- CaTe (F-43m), Te on Ca's site: ML-r2SCAN+rVV10 with HSE06 band edges (remark: further charges may be stable) transition level above valence band (0/-1) 2.14 eV
- ordered Cd₀.₂Zn₀.₈S (R3m), substitutional Li on the Zn site (Li_Zn): ML-HSE06 (remark: further charges may be stable) transition level above valence band (0/-1) 0.15 eV
- AgLiCdSiSe₄ (I4̄), vacant Ag site (Va_Ag): ML-HSE06 (remark: further charges may be stable) transition level above valence band (0/-1) 0.18 eV
- ZnSnSbAs (Cc), substitutional In on the Sn site (In_Sn): ML-DD-RSH-CAM (remark: further charges may be stable) transition level above valence band (0/-1) 0.00 eV
- BaZrF₆ (Cmme), substitutional K on the Ba site (K_Ba): ML-HSE06 (remark: further charges may be stable) transition level above valence band (0/-1) 1.25 eV
- Li₂MnSnO₄ (I4̄), substitutional F on the O site (F_O): ML-DD-RSH-CAM (remark: further charges may be stable) transition level above valence band (0/-1) 3.94 eV
- Nd₄Hf₃O₁₂ (P1̄), substitutional Mo on the Hf site (Mo_Hf): ML-r2SCAN with HSE06 band edges (remark: further charges may be stable; 4f levels left out) transition level above valence band (0/-1) 4.21 eV
- ordered Ga₀.₅Al₀.₅As (P4̄m2), As interstitial (Asᵢ): ML-HSE06 (remark: further charges may be stable) transition level above valence band (0/-1) 1.06 eV
- Sn₂GeBi₆Te₈Se₄ (P1̄), substitutional N on the Se site (N_Se): ML-r2SCAN with HSE06 band edges (remark: further charges may be stable) transition level above valence band (0/-1) 0.00 eV
- FeAsP (Pmn2₁), Fe-on-As antisite defect (Fe_As): ML-r2SCAN with HSE06 band edges (remark: further charges may be stable) transition level above valence band (0/-1) 0.92 eV
- Sr₆CaSn(BO₃)₆ (R3̄), substitutional N on the O site (N_O): ML-r2SCAN with HSE06 band edges (remark: further charges may be stable) transition level above valence band (0/-1) 2.55 eV
- BaSi₇N₁₀ (Pc), substitutional S on the N site (S_N): ML-r2SCAN with HSE06 band edges (remark: further charges may be stable) transition level above valence band (0/-1) 4.26 eV
- SrMg2As2 (Pnma), Mg vacancy: ML-r2SCAN with HSE06 band edges (remark: further charges may be stable) transition level above valence band (0/-1) 0.17 eV
- BaCa5Te6 (C2/m), K on Ba's site: ML-HSE06 (remark: further charges may be stable) transition level above valence band (0/-1) 0.04 eV
- Be₂PN₃ (Cmc2₁), substitutional Li on the Be site (Li_Be): ML-r2SCAN with HSE06 band edges (remark: further charges may be stable) transition level above valence band (0/-1) 0.95 eV
- Bi₆MoO₉Cl₆ (C2/m), vacant Mo site (Va_Mo): ML-r2SCAN with HSE06 band edges (remark: further charges may be stable) transition level above valence band (0/-1) 1.12 eV
- ScInSeO₆ (P3̄1c), substitutional Ni on the In site (Ni_In): ML-DD-RSH-CAM (remark: further charges may be stable) transition level above valence band (0/-1) 1.64 eV
- CdGeSbP (Cc), substitutional Li on the Cd site (Li_Cd): ML-DD-RSH-CAM (remark: further charges may be stable) transition level above valence band (0/-1) 0.00 eV
- BaCa₂(CO₃)₂F₂ (Cmcm), substitutional K on the Ba site (K_Ba): ML-r2SCAN with HSE06 band edges (remark: further charges may be stable) transition level above valence band (0/-1) 1.58 eV
- PbBi₆O₁₂ (P1̄), vacant Pb site (Va_Pb): ML-r2SCAN with HSE06 band edges (remark: further charges may be stable) transition level above valence band (0/-1) 0.89 eV
- RaSr₂F₆ (I4/mmm), substitutional Li on the Sr site (Li_Sr): ML-r2SCAN with HSE06 band edges (remark: further charges may be stable) transition level above valence band (0/-1) 2.54 eV
- GaP (F-43m), Ge on P's site: ML-HSE06 (remark: further charges may be stable) transition level above valence band (0/-1) 0.37 eV
- krieselite (Al₂GeO₄F₂), substitutional P on the O site (P_O): ML-r2SCAN with HSE06 band edges (remark: further charges may be stable) transition level above valence band (0/-1) 4.34 eV
- Bi₃SbO₇ (P1̄), substitutional Se on the Sb site (Se_Sb): ML-DD-RSH-CAM (remark: further charges may be stable) transition level above valence band (0/-1) 2.17 eV
- Cs₂NaAlF₆ (Fm3̄m), vacant F site (Va_F): ML-HSE06 (remark: further charges may be stable) transition level above valence band (0/-1) 8.45 eV
- SrBI₂N₄ (P1), vacant B site (Va_B): ML-r2SCAN with HSE06 band edges (remark: further charges may be stable) transition level above valence band (0/-1) 0.81 eV
- PdSeO₃ (P2₁/m), substitutional N on the O site (N_O): ML-r2SCAN+rVV10 with HSE06 band edges (remark: further charges may be stable) transition level above valence band (0/-1) 1.51 eV
- TiSiC₂ (P3m1), substitutional Al on the Si site (Al_Si): ML-DD-RSH-CAM (remark: further charges may be stable) transition level above valence band (0/-1) 0.10 eV
- Mg5Ge2N6 (C2/c), Cu on Ge's site: ML-HSE06 (remark: further charges may be stable) transition level above valence band (0/-1) 1.20 eV
- Cd₂GaCu₃GeTe₄Se₃ (Pm), substitutional P on the Se site (P_Se): ML-r2SCAN with HSE06 band edges (remark: further charges may be stable) transition level above valence band (0/-1) 0.02 eV
- CsRbLi₄Be₄F₁₄ (P1̄), vacant F site (Va_F): ML-DD-RSH-CAM (remark: further charges may be stable) transition level above valence band (0/-1) 9.34 eV
- BaPbSi₃O₉ (P6̄c2), substitutional Cl on the O site (Cl_O): ML-HSE06 (remark: further charges may be stable) transition level above valence band (0/-1) 3.56 eV